Neural-network predictions for possibly hypothetical materials

With ML-r²SCAN+rVV10 with HSE06 band edges, we obtain for a HfTe2 contact to monolayer SnO (remark: this method failed a lab check) an n-type Schottky barrier height of 2.63 eV.
Calculations on a Zn(0001) contact to monolayer ZrS3 with ML-r²SCAN+rVV10 with HSE06 band edges (remark: this method failed a lab check) yield an n-type Schottky barrier height of 0.09 eV.
With ML-r²SCAN+rVV10 with HSE06 band edges, we obtain for an Ag(110) contact to monolayer WSi2N4 (remark: this method failed a lab check) an n-type Schottky barrier height of 0.50 eV.
Calculations on monolayer ZrSe2 on Ir(110) with ML-r²SCAN+rVV10 with HSE06 band edges (remark: this method failed a lab check) yield an n-type Schottky barrier height of 0.48 eV.
Calculations on a HfSiS contact to monolayer MoSSe (S side down) with ML-r²SCAN+rVV10 with HSE06 band edges (remark: this method failed a lab check) yield an n-type Schottky barrier height of 0.48 eV.
Calculations on monolayer HfS2 on Os(0001) with ML-r²SCAN+rVV10 with HSE06 band edges (remark: this method failed a lab check) yield an n-type Schottky barrier height of 0.44 eV.
Calculations on a VSe2 contact to monolayer MoSe2 with ML-r²SCAN+rVV10 with HSE06 band edges (remark: this method failed a lab check) yield an n-type Schottky barrier height of 1.28 eV.